* Sb3Zr5 in P63/mcm, pair of Sb_Zr and Zr_Sb antisite defects, charge: 0: ML-DFT-r2SCAN close anti-site pair energy 3.2 eV
* Ca2Cu3Zn14 in R-3m, pair of Zn_Cu and Cu_Zn antisite defects, charge: 0: ML-DFT-r2SCAN close anti-site pair energy 0.1 eV
* BeCa2N2 in I4/mmm, pair of Ca_Be and Be_Ca antisite defects, charge: 0: ML-DFT-r2SCAN close anti-site pair energy 4.4 eV
* CrScSi in P4/nmm, pair of Cr_Si and Si_Cr antisite defects, charge: 0: ML-DFT-r2SCAN close anti-site pair energy 2.5 eV